Surrogate-model predictions

surrogate r2SCAN+rVV10 gives tetragonal NbAs(103)/cubic LaPd₃(100) a work of separation of 2.65 J m⁻².